Estimated by a model fitted to DFT

h-BN (space group P63/mmc), Ge on B's site next to interstitial K by ML-HSE06 (remark: shallow levels aren't counted) → energy of the 0/-2 transition above the valence band top 5.44 eV
rutile GeO2, interstitial Be carrying total charge +2 by ML-HSE06 → migration energy 0.64 eV
rutile TiO2, F atom occupying an O site paired with an extra, interstitial Cr atom by ML-HSE06 (remark: shallow levels aren't counted) → +4/+3 ionization level above the VBM 1.56 eV
CdTe, +1 state of vacancy-mediated N_Te (V_Te partner), zinc-blende by ML-estimated r2SCAN → migration barrier 1.53 eV
AlN, interstitial As [+1], wurtzite by ML-predicted HSE06 → kinetic barrier to long-range diffusion 1.15 eV
HfZrO4 (space group Pc), interstitial Fe diffusion, ordered ferroelectric, charge +3 by estimated r2SCAN → energy barrier for diffusion (excluding formation) 2.52 eV
α-Al2O3 (space group R-3c), nearest-neighbour pair of a single O vacancy and substitutional Nb on the Al site by ML-estimated HSE06 → neutral binding energy 1.34 eV
bulk 2H-WS2, Y on the W sublattice immediately neighbouring one La atom in place of a host W atom by ML-predicted HSE06 (remark: shallow levels aren't counted) → transition level above valence band (-1/-2) 1.01 eV
β-Ga2O3, Sb-on-Ga substitution adjacent to an interstitial O atom by ML-HSE06 (remark: shallow levels aren't counted) → energy of the 0/-2 transition above the valence band top 4.14 eV
germanium, Cl_Ge-V_Ge pair with charge +1 by ML-HSE06 → migration barrier 1.82 eV
Cu2O, C interstitial in charge state +4, cuprite by surrogate r2SCAN → energy barrier for diffusion (excluding formation) 1.16 eV
4H-SiC, Cl_Si substitutional defect directly beside an interstitial H atom by estimated HSE06 (remark: shallow levels aren't counted) → position of the +2/+1 level above the VBM 1.43 eV